Output of a DFT surrogate for materials that may not exist (not first-principles results):

formula  theory  remark  CBM of CdS0.125Se0.875 relative to Zn0.4375Cd0.5625Se [eV]
Zn0.4375Cd0.5625Se/CdS0.125Se0.875 interface on a (110) InP substrate  ML-HSE06 + SOC  this method failed a lab check  -0.2